| compound | symmetry | theory | hole polaron stabilization energy [meV] |
|---|---|---|---|
| IrO₆Y₃ | R-3, rhombohedral | ML-DFT-r2SCAN | 295 |
| NaGa2Te3 | R-3m | ML-r2SCAN+rVV10 and r2SCAN | 22.4 |
| Mg3HgS4 | Pmn21 | ML-DFT-r2SCAN | 98 |
| Cd₂O₅Sc₂ | R3m, rhombohedral | ML-DFT-r2SCAN | 232 |
| ScTe₃Y | R3c, rhombohedral | ML-DFT-r2SCAN | 20.2 |
| Ca₂N₈Si₅ | Cm, monoclinic | ML-DFT-r2SCAN | 268 |
| OSeZn₂ | Cmc2₁, orthorhombic | ML-DFT-r2SCAN | 60 |
| C₆Sc₆U | R-3, rhombohedral | ML-DFT-r2SCAN | 54 |
| ISeSm | R-3m, rhombohedral | ML-r2SCAN+rVV10 and r2SCAN | 44 |
| As₂O₇PtSr₂ | C2, monoclinic | ML-DFT-r2SCAN | 226 |
| CrO₃ (chromium trioxide) | Pc, monoclinic | ML-DFT-r2SCAN | 217 |
| In₂O₆W | P4₂/mnm, tetragonal | ML-DFT-r2SCAN | 240 |